Machine-learning estimates, not calculations

ML-estimated HSE06 gives the W–Cr complex (W_Hf–Crᵢ) in HfO₂ in Pca2₁ (remark: shallow levels aren't counted) a transition level below conduction band (0/-1) of 1.53 eV.
ML-predicted HSE06 gives the I–Mg complex (I_F–Mg_Ca) in fluorite CaF₂ (remark: shallow levels aren't counted) a transition level above valence band (+3/+2) of 0.82 eV.
ML-HSE06 gives Mn migration by the interstitial mechanism in Si2N2O in Cmc21 (orthorhombic, charge +2) a migration barrier of 0.48 eV.
ML-estimated HSE06 predicts that the F–S complex (F_O–S_O) in hexagonal GeO₂ has a binding energy (positive if they attract) (F_O(-1) + S_O(0) → F_O–S_O(-1)) of 0.7 eV.